AlGaN₂(010) (Pmc2₁) [wurtzite (10-10)]/CaSb₂O₆(10-11) (P-31m) interface by ML-r²SCAN+rVV10 with HSE06 band edges → valence band offset (film relative to the substrate) 2.1 eV
LaP(100) (Fm-3m)/MgBr₂(0001) (P-3m1) interface by ML-r²SCAN+rVV10 with HSE06 band edges → valence band offset (film relative to the substrate) 4.4 eV
BaTiO₃(110) (P4mm)/BeO₂H₂(011) (P2₁2₁2₁) interface by ML-r²SCAN+rVV10 with HSE06 band edges → valence band offset (film relative to the substrate) 0.9 eV
Ag₂BaS₂(0001) (P-3m1)/CuInS₂(101) (I-42d) interface by ML-r²SCAN+rVV10 with HSE06 band edges → valence band offset (film relative to the substrate) -0.2 eV
Zn₃P₂(001) (P4₂/nmc)/MgSiAs₂(100) (I-42d) interface by ML-r²SCAN+rVV10 with HSE06 band edges → valence band offset (film relative to the substrate) 0.5 eV
RbSmO₂(0001) (R-3m)/MoTe₂(0001) (P6₃/mmc) interface by ML-r²SCAN+rVV10 with HSE06 band edges (remark: 4f levels left out) → valence band offset (film relative to the substrate) 0.2 eV
InSb(100) (F-43m)/GeAsSe(001) (Pnna) interface by ML-r²SCAN+rVV10 with HSE06 band edges → valence band offset (film relative to the substrate) 1.8 eV
IrP₃(110) (Im-3)/SiO₂(10-11) (P3₂21) interface, coincidence cell 2 by ML-r²SCAN+rVV10 with HSE06 band edges → valence band offset (film relative to the substrate) 4.7 eV
SiO₂(100) (P4₃2₁2)/BaHfN₂(001) (P4/nmm) interface by ML-r²SCAN+rVV10 with HSE06 band edges → valence band offset (film relative to the substrate) -3.7 eV
MgBr₂(0001) (P-3m1)/Ga₂O₃(100) (C2/m) interface, coincidence cell 2 by ML-r²SCAN+rVV10 with HSE06 band edges → valence band offset (film relative to the substrate) 0.2 eV
R-3m KLaO2(10-14) on I-42d CuAlS2(110) by ML-r²SCAN+rVV10 with HSE06 band edges → valence band offset (film relative to the substrate) -0.7 eV
CaMoO₄(101) (I4₁/a)/Cs₂P₃(111) (Fmmm) interface, coincidence cell 3 by ML-r²SCAN+rVV10 with HSE06 band edges → valence band offset (film relative to the substrate) -3.8 eV